Surrogate-model predictions

orthorhombic Cs2Se3(110) on a rhombohedral Ba2PCl(0001) substrate by ML-estimated r²SCAN+rVV10 -> work of separation W_sep 0.43 J/m2